Predictions of a model fitted to DFT for real and hypothetical materials

When AsNi4Ge6 in I-42m is calculated with ML-r2SCAN, the plasma frequency ω_p is 4.07 eV. We ran ML-r2SCAN on Sc2Co3Ir in P4_332 and found that its plasma frequency ω_p is 2.64 eV. We ran ML-r2SCAN on Zr4GaPN2 in P-6m2 and found that its plasma frequency ω_p is 3.26 eV. We ran ML-r2SCAN on Sr3Th2UN6 in C2/m and found that its plasma frequency ω_p is 2.24 eV. We ran ML-r2SCAN on ScSbAl5 in P4/mmm and found that its plasma frequency ω_p is 6.08 eV. When Mg17Sc6Mn3Al12Rh27 in P4/mmm is calculated with ML-r2SCAN, the plasma frequency ω_p is 2.94 eV. When Sr6Pu2AlGa2Hg16 in Immm is calculated with ML-r2SCAN, the plasma frequency ω_p is 2.39 eV. When Zr3Pd4 in R-3 is calculated with ML-r2SCAN+rVV10, the plasma frequency ω_p is 2.58 eV. We ran ML-r2SCAN on VMoIrSi in F-43m and found that its plasma frequency ω_p is 2.40 eV. When Zr2Pd9In in P4/mmm is calculated with ML-r2SCAN, the plasma frequency ω_p is 3.07 eV. When ZrNi2Sn2 in P4/nmm is calculated with ML-r2SCAN, the plasma frequency ω_p is 3.70 eV. We ran ML-r2SCAN+rVV10 on Rb3U3ZrS8 in R-3m and found that its plasma frequency ω_p is 0.66 eV.